Machine-learning estimates for materials that may not exist.

When amorphous SiO2/HfO2 with an oxide layer of 75% Ga and 25% Ag is calculated with ML-r²SCAN (remark: a learned potential made the glass; this method failed a lab check; the HfO2 is largely crystalline), the Vth change is -0.334 V.